formula  theory  remark  density [g/cm³]
amorphous Si66Mg18Al16 oxide  ML-r2SCAN+rVV10  a learned potential made the glass  2.5
31.7Nb2O5-51.8HfO2-12.2Y2O3-4.3SiO2 glass (mol%)  ML-r2SCAN+rVV10  a learned potential made the glass  6.2
amorphous Si54Te28S18  ML-r2SCAN+rVV10  a learned potential made the glass  3.3
38.8Al2O3-45ZnO-16.3Ta2O5 glass (mol%)  ML-r2SCAN+rVV10  a learned potential made the glass  5.3